Cs1 H4 K1 N2 (space group P3221) was studied in ML-r²SCAN, where its m_h* (ab plane) equals 9.0 m_e.
Within ML-r²SCAN, Be7 S25 Y2 Zn15 (space group Cmc21) is found to have a maximum squared thickness-shear coupling factor of 0.2 %.
Cl5 Fr2 Tl3 (space group C2/m) was studied in ML-r²SCAN+rVV10 shifted to the HSE06 gap, where its long-wavelength index of refraction equals 1.89.
A (10-17)-oriented surface of Ca1 Cd1 O2 (space group R-3m) (from the bulk band edges) was studied in ML-r²SCAN, where its E_vac − E_CBM equals 2.59 eV.
ZrCoSi2 (space group Immm) was studied in ML-r²SCAN, where its longitudinal sound velocity equals 7.18 km s⁻¹.
Ti14Cr8BF48 (space group P-1) was studied in ML-HSE, where its electronic contribution to the polarizability equals 56.4 Å³ per formula unit.
Within ML-r²SCAN, RuIrZnGe (space group F-43m) is found to have a C44 of 90.5 GPa.
Within ML-r²SCAN+rVV10 with HSE06 band edges, WC(10-10) on a rhombohedral MoS2(0001) substrate, fit 2 (remark: this method failed a lab check) is found to have a barrier height Φ_Bp of 0.52 eV.
Within ML-r²SCAN, Ge2 Y1 Zr1 (space group Pbcm) is found to have a ρ_0λ product of 27.2 ×10⁻¹⁶ Ω m².
Within ML-HSE06 + spin-orbit coupling, the Cd0.3125Mg0.6875S0.625Te0.375/In0.6875Al0.3125As0.25P0.75 heterojunction, coherently strained to (110)-oriented InP is found to have a predicted band gap E_g of In0.6875Al0.3125As0.25P0.75 of 1.59 eV.
Na4 Nd3 O48 Pr1 Sr8 Ti16 (space group P-1) was studied in ML-r²SCAN + spin-orbit coupling, where its spin splitting of the valence band equals 0.00 meV.
Ag1 Cs3 Fe4 Te8 (space group P-1) was studied in ML-HSE, where its electronic contribution to the polarizability equals 79 Å³ per formula unit.
Within ML-r²SCAN, Ag2 Al1 F6 Li1 (space group Fm-3m) is found to have a CB1–CB2 separation of 3.65 eV.
BaAg3GaSe4 (space group I222) was studied in ML-r²SCAN, where its Poisson's ratio σ equals 0.340.
Ca3Al3SbGe2O14 (space group P321) was studied in ML-r²SCAN, where its highest transverse thin-film piezoelectric coefficient e_31,f equals 0.77 C/m2.
Within ML-r²SCAN, HgZr3O4F6 (space group Fm-3m) (at 300 K) is found to have a thermal diffusivity due to phonons of 1.04 mm²/s.
Fe1 Pt2 Ru1 (space group Cmmm) was studied in ML-r²SCAN, where its reflectivity at 650 nm equals 71.4 %.
Within ML-r²SCAN, Co1 Ga1 Ru1 Zn1 (space group F-43m) is found to have a reflectivity at 650 nm of 59.4 %.
Within ML-r²SCAN, Cu1 Mo1 Zr6 (space group P4/mmm) is found to have a Debye temperature of 268 K.
Sr3P2O8 (space group R-3m) was studied in ML-r²SCAN, where its valence band DOS mass equals 7.1 m_e.
Ba1 Ca2 F8 Zn1 (space group P2/m) was studied in ML-r²SCAN + spin-orbit coupling, where its SOC-corrected r2SCAN band gap equals 6.02 eV.
Within ML-r²SCAN, Al6 Os3 Pt2 Si1 Zr3 (space group C2) is found to have an E of 216 GPa.
NaPa7V8Cl46 (space group P-31m) was studied in ML-r²SCAN+U+rVV10, where its in-plane electron effective mass m*_ab equals 31 m_e.
Cu3 Pt4 Sn2 (space group P3m1) was studied in ML-r²SCAN, where its ε_1 at 633 nm equals -6.2.
Within ML-HSE, CuCo5O8 (space group R-3m) is found to have an electronic contribution to the polarizability of 20.9 Å³ per formula unit.
Within ML-r²SCAN, Ba3 Ni2 O14 Se1 V3 (space group R3m) is found to have a largest gap in the vibrational density of states (VDOS) of 126 1/cm.
Within ML-r²SCAN, CaAuGa2 (space group P21/m) is found to have a reflectivity at 633 nm of 57.3 %.
AcPF8 (space group P21/m) was studied in ML-r²SCAN, where its electron density-of-states effective mass equals 0.62 m_e.
Bi6 Cl2 O15 Zn1 (space group R-3) was studied in ML-r²SCAN, where its upper limit of the phonon spectrum equals 822 1/cm.
B4 V5 (space group P6/mmm) was studied in ML-r²SCAN, where its vibrational free energy at 200 K equals 76.4 meV per atom.
Within ML-r²SCAN, Mg2 Ru3 (space group Cmce) is found to have a ρ of 7.38 g/cm^3.
Within ML-r²SCAN, As1 Ga1 Sb4 Se2 (space group P2/m) is found to have an ε_1 at 633 nm of -10.8.